Estimates, from a fitted model

Columns: ML-estimated mean atomic volume [Å³]; ML-estimated thermal conductivity [W/(m K)]; ML-estimated shear modulus [GPa]
ordered Si0.5Ge0.5S2 23 3.6 17.2
LiAl3H6S2O14 (R-3m, no. 166) 8.7 3.3 51
PdGeTe 21 3.0 40.2
Na2SrO2 15.2 6.5 42.9
C9H4F4K 11.9 2.5 5.4
Mn3P3IrO12 12.0 2.9 45.8
PrAgN2 15.0 5.9 57
YbNi4In 14.2 17 52
PdPt3 14.9 60 64
Ag2CBrSClO4 (C2/c, no. 15) 17.6 0.55 7.8
Pr0.97Nd0.03 35 9 14.6
AuNaS2 22 1.5 12.1
AuCaH 17.1 38 26.6
Nd4Ti21Pd10 17.9 8 40.4
TiSeS5 22 1.7 14.3
N18H10Br2 11.3 1.9 5.9